Values estimated by a neural network

Within ML-r2SCAN+U+rVV10 shifted to the HSE06 gap, Mn4Co2SrO12 in C2 is found to have a predicted absorption edge offset above E_g of 0.20 eV. NbZrAs2Sb2 in P4mm was studied in ML-DFT (r2SCAN), where its lowest volume plasmon energy E_p equals 18 eV. Within ML-r2SCAN+U shifted to the HSE06 gap, Rb4Cu2HgO4 in Pmna is found to have a theoretical maximum power conversion efficiency of a 0.5 μm thick solar cell from direct absorption of 3 %. SrMgPt2Al in I-4m2 was studied in ML-DFT (r2SCAN), where its volume equals 21 Å^3/atom. IrSc3Br3 in I4_132 was studied in ML-r2SCAN+rVV10, where its reflectance at the dip equals 22 %. Ru2NdRa3O9 in P6_3/mmc was studied in ML-r2SCAN+U (remark: 4f moments left out), where its logarithmic volume derivative of the magnetic moment equals 0.3. LuHoNaBaSbTe6 in P-1 was studied in ML-DD-r2SCANH with spin-orbit coupling (remark: 4f levels left out), where its offset of the lowest direct gap above the band gap computed with DD-r²SCANH equals 0.14 eV. Within ML-r2SCAN+U shifted to the HSE06 gap, KMg2Br7 in Cm is found to have a birefringence Δn at 589 nm of 0.6.